Estimates for ideal, clean interfaces

ML-estimated r²SCAN+rVV10 predicts that Tl(0001) on ZnTiO3(10−14) (remark: this method failed a lab check: a work of adhesion's change between two substrates) has an ideal work of separation of 0.59 J/m².

ML-estimated r²SCAN+rVV10 predicts that I41/amd Mo2N(001)/I4/mmm In(001) has an ideal work of separation of 2.01 J/m².